Learned estimates of DFT results.

| Formula | Space group | Functional | Hole effective mass m_h* [m_e] |
|---|---|---|---|
| orthorhombic CaPdF4 | Fddd, No. 70 | ML-DFT-r2SCAN | 7 |